README: all listed values are machine-learned estimates of what the stated method would give and should not be cited as calculations or measurements. Some random noise has been added.

In estimated r2SCAN, the best-site segregation energy (interface minus semiconductor interior) associated with Ag at an interstitial site sitting between the Ta5Si3 film and the SiGe(001) surface (remark: an idealized interface) is -2.7 eV.
The estimated r2SCAN number for the interfacial segregation energy of the S_Si substitutional defect at the Pt2Si/SiGe(001) interface (remark: an idealized interface) is -0.6 eV.
The estimated r2SCAN functional places the bulk-to-interface segregation energy for the TiPt8 (relaxed from COD 1522696)/Si(110) interface with the Co interstitial (remark: an idealized interface) at -2.3 eV.
Modelling a single H interstitial at the Si(111) face beneath a layer of Rh2Si (remark: an idealized interface) with estimated r2SCAN, one finds that the interface segregation energy is -1.0 eV.
Using estimated r2SCAN, we find that the dopant segregation energy for the Mg_Si substitutional defect at an interface site in the Ni2In3/Si(001) stack (remark: an idealized interface) is -3.26 eV.
The estimated r2SCAN result for the segregation energy (minimum dopant energy over interface sites minus its energy within the semiconductor) of an extra Nb atom between lattice sites located at the SiGe(110)/PdSi (MnP type) boundary (remark: an idealized interface) is -2.3 eV.
When substitutional Al located at the Ge(110)/Tl boundary (remark: an idealized interface) is treated with estimated r2SCAN, the interface segregation energy is -0.5 eV.
Within estimated r2SCAN, the segregation energy per dopant atom for the Mo3Si/Si(111) interface with a single As atom replacing Si (remark: an idealized interface) comes to -0.22 eV.
